Surrogate-model predictions

tungsten(100) [Im3̄m] with a nickel disilicide (110) [Fm3̄m] overlayer by ML-estimated r2SCAN+rVV10 -> work of separation 4.47 J m⁻²
Ni₃Sn₄(100) [C2/m] with a Nb₃B₄(001) [Immm] overlayer by ML-estimated r2SCAN+rVV10 -> work of separation 3.99 J m⁻²
ceria(110) [Fm3̄m] with a niobium-tin(110) [Pm3̄n] overlayer by ML-estimated r2SCAN+rVV10 (remark: this method failed a lab check: work of separation) -> work of separation 3.09 J m⁻²
niobium nitride (101̄0) [P6̄m2] with an iridium monosilicide (011) [Pnma] overlayer by ML-estimated r2SCAN+rVV10 -> work of separation 2.16 J m⁻²
TmIn₃(111) [Pm3̄m] with a gold(111) [Fm3̄m] overlayer by ML-estimated r2SCAN+rVV10 -> work of separation 2.25 J m⁻²
magnesium selenide (100) [Fm3̄m] with a copper(110) [Fm3̄m] overlayer by ML-estimated r2SCAN+rVV10 (remark: this method failed a lab check: work of separation) -> work of separation 1.08 J m⁻²
Re-terminated rhenium diboride (0001) (rhenium diboride structure)–chromium(110) interface by ML-estimated r2SCAN+rVV10 (remark: this method has passed no lab check, and failed one on pairs that react) -> work of separation 5.43 J m⁻²
Pm-3m CsAu(110) on Cmc21 BaMgF4(010) by ML-estimated r2SCAN+rVV10 -> work of separation 0.6 J m⁻²
tetrairon nitride (111) [Pm3̄m] with a scandium arsenide (100) [Fm3̄m] overlayer by ML-estimated r2SCAN+rVV10 -> work of separation 2.61 J m⁻²
yttrium disilicide (112̄0) [P6/mmm] with an yttrium tetraboride (100) [P4/mbm] overlayer by ML-estimated r2SCAN+rVV10 -> work of separation 2.91 J m⁻²
molybdenum disulfide (0001) [P6₃/mmc] with a boron phosphide (111)B [F4̄3m] overlayer by ML-estimated r2SCAN+rVV10 -> work of separation 0.47 J m⁻²
TbZn(111) [Pm3̄m] with a Hf₃Al₃C₅(0001) [P6₃/mmc] overlayer by ML-estimated r2SCAN+rVV10 -> work of separation 2.67 J m⁻²
P4/mbm Mo3B2(100) on P63/mmc Ti(10-11) by ML-estimated r2SCAN+rVV10 -> work of separation 5.6 J m⁻²
cadmium cyanamide (011̄2) [R3̄m] with a hafnium(101̄0) [P6₃/mmc] overlayer by ML-estimated r2SCAN+rVV10 (remark: this method failed a lab check: work of separation) -> work of separation 2.72 J m⁻²
Fm-3m Co2MnSi(211) on Pm-3m YZn(100) by ML-estimated r2SCAN+rVV10 -> work of separation 3.3 J m⁻²
HoRh(100) [Pm3̄m] with a tantalum digermanide (101̄0) [P6₂22] overlayer by ML-estimated r2SCAN+rVV10 -> work of separation 3.91 J m⁻²